ML-r2SCAN+rVV10 gives LiUSnS4 (Imma) an estimated band gap of 0.0 eV. ML-r²SCAN gives Rb2YNpO6 (Fm-3m) an estimated band gap of 1.3 eV. ML-r2SCAN+rVV10 predicts that K2Sr3Pt4O11F2 (I4/mmm) has an estimated band gap of 0.0 eV. ML-r²SCAN predicts that La3TaSi2 (lanthanum tantalum silicide) (Pnma) has an estimated band gap of 0.0 eV. ML-r²SCAN predicts that Fe24N11 (C2/c) has an estimated band gap of 0.0 eV. ML-r2SCANh gives Ba3SnO (barium tin oxide) (Pnna) an estimated band gap of 0.6 eV. ML-r²SCAN predicts that OHfCr4 (P-3) has an estimated band gap of 0.0 eV. ML-r²SCAN predicts that MgIr3Al2 (P4/mmm) has an estimated band gap of 0.0 eV.